a-SiKBNaOx (Si:K:B:Na = 70:16:8:6) was studied in ML-r2SCAN meta-GGA (remark: a learned potential made the glass), where its static relative permittivity equals 4.98.

Within ML-r2SCAN meta-GGA, Hf0.6Ti0.23La0.17O1.92 glass (remark: a learned potential made the glass) is found to have a static relative permittivity of 21.8.

Within ML-r2SCAN meta-GGA, Ti0.45Ge0.28La0.27O1.86 glass (remark: a learned potential made the glass) is found to have a static relative permittivity of 19.3.

Zr0.43Ta0.41Nb0.16O2.29 glass was studied in ML-r2SCAN meta-GGA (remark: a learned potential made the glass), where its static relative permittivity equals 21.2.

Within ML-r2SCAN meta-GGA, Zr0.48Ta0.39Hf0.13O2.2 glass (remark: a learned potential made the glass) is found to have a static relative permittivity of 21.2.

Within ML-r2SCAN meta-GGA, Si0.72Ga0.28O1.86 glass (remark: a learned potential made the glass) is found to have a static relative permittivity of 5.03.

Within ML-r2SCAN meta-GGA, Sn0.61Si0.31Ga0.08O1.96 glass (remark: a learned potential made the glass) is found to have a static relative permittivity of 10.5.

Within ML-r2SCAN meta-GGA, amorphous Y56Hf19Ti13Zr12 oxide (remark: a learned potential made the glass) is found to have a static relative permittivity of 20.7.